Within ML-DFT (r2SCAN), Pd12Sn3Si (P4/mmm) is found to have a formation energy per atom including spin-orbit coupling of -0.47 eV/atom.
Within ML-DFT (r2SCAN), ordered Ba1.5Sr1.5Zn7Au4 (C2/m, #12) is found to have a formation energy per atom including spin-orbit coupling of -0.49 eV/atom.
Zr2RhIrSb2 (Pm) was studied in ML-DFT (r2SCAN), where its formation energy per atom including spin-orbit coupling equals -1.11 eV/atom.
ThNdSb2 (I41/amd, #141) was studied in ML-r²SCAN+rVV10, where its formation energy per atom including spin-orbit coupling equals -1.27 eV/atom.